Approximate values from a learned model for materials that may not exist (not calculations).

AlRe/amorphous SiO₂ interface by ML-r²SCAN (remark: a learned potential made the glass) => work of separation W_sep without relaxation 0.86 J/m2
crystalline W3HfC4 on amorphous Al2O3 by ML-r²SCAN (remark: a learned potential made the glass) => work of separation W_sep without relaxation 1.38 J/m2
crystalline LuSbN₂/amorphous HfO₂ interface, with 2 interfacial O atoms per nm² by ML-r²SCAN (remark: a learned potential made the glass) => work of separation W_sep without relaxation 3.06 J/m2
BeHf/amorphous SiO₂ interface by ML-r²SCAN (remark: a learned potential made the glass) => work of separation W_sep without relaxation 3.09 J/m2